ML-r²SCAN+rVV10 gives the interface between Pb (111) and SrHfO3 (001) (remark: this method failed a lab check) an interfacial work of separation of 0.59 J m-2.